To the reader: each result here is what a machine-learned model estimates the named functional would give, not a calculation or measurement. Some random noise has been added.

Evaluating the segregation energy per atom (most stable interface position minus a position inside the semiconductor) for the Sb-on-Si substitution at the interface between HfGe2 and Si(110) (remark: an idealized interface) with ML-r2SCAN gives about -1.1 eV.
For reference, the ML-r2SCAN segregation energy (minimum dopant energy over interface sites minus its energy within the semiconductor) for an extra Na atom between lattice sites at the interface between Ca2In and Ge(110) (remark: an idealized interface) is about -0.5 eV.
Modelling Zr at an interstitial site at the junction of Ni3Ge and Si(110) (remark: an idealized interface) with ML-r2SCAN, one finds that the bulk-to-interface transfer energy (dopant energy at the best interface site minus that in the semiconductor) is -3.4 eV.
Evaluating the segregation energy (negative when the best interface site is more stable than a site inside the semiconductor) for B at an interstitial site at the interface that Si(001) forms with amorphous ScTaO4 (remark: an idealized interface; a learned potential made the glass) with ML-r2SCAN gives about -3.5 eV.
In the case of the Cu_i defect at the boundary between Si(111) and a film of Nb3Ge (remark: an idealized interface), the segregation energy (dopant energy at the best interface site minus that inside the semiconductor) from ML-r2SCAN is -1.9 eV.
